{"compound": "tetragonal Sc3Ni5B3O17", "space_group": "P4/mnc", "method": "ML-r²SCAN+U", "m_h [m_e]": 3.6}
{"compound": "C8H21O4PS", "space_group": "P-1", "method": "ML-r²SCAN+rVV10", "m_h [m_e]": 15.4}
{"compound": "monoclinic SrHfCdTeO8", "space_group": "P2_1", "method": "ML-DFT (r2SCAN)", "m_h [m_e]": 6.7}
{"compound": "triclinic CuScBr3Cl", "space_group": "P1", "method": "ML-r²SCAN+rVV10", "m_h [m_e]": 4.0}
{"compound": "orthorhombic KB4CN3", "space_group": "Cmcm", "method": "ML-r²SCAN, averaged at 300 K, over all directions", "average hole effective mass [m_e]": 0.75}
{"compound": "monoclinic TlAl7Cr7GeSb8O48", "space_group": "C2", "method": "ML-r²SCAN+U", "m_h [m_e]": 5.2}
{"compound": "orthorhombic Na4Mg3Be3Si2As8", "space_group": "C222", "method": "ML-DFT (r2SCAN)", "m_h [m_e]": 0.62}
{"compound": "rhombohedral KTlO2", "space_group": "R-3m", "method": "ML-DFT (r2SCAN)", "m_h [m_e]": 2.39}